Surrogate-model predictions for materials that may not exist (not first-principles results):

We ran ML-hybrid DFT (HSE06) on glassy Ge$_{16}$Si$_{17}$Te$_{49}$Sb$_{18}$ (remark: a learned potential made the glass) and found that its estimated band gap E$_{g}$ excluding band-tail states is 1.4 eV.

When glassy Si$_{0.71}$Mg$_{0.29}$O$_{0.909}$N$_{0.534}$ is calculated with ML-hybrid DFT (HSE06) (remark: a learned potential made the glass), the estimated band gap including tail states is 4.3 eV.

When glassy Si$_{0.65}$Sc$_{0.25}$Al$_{0.1}$O$_{1.467}$N$_{0.239}$ is calculated with ML-DFT (r2SCAN) (remark: a learned potential made the glass), the estimated band gap including tail states is 3.5 eV.

We ran ML-r2SCAN+D3 on glassy Sb$_{9}$Si$_{10}$S$_{81}$ (remark: a learned potential made the glass) and found that its estimated band gap E$_{g}$ excluding band-tail states is 2.1 eV.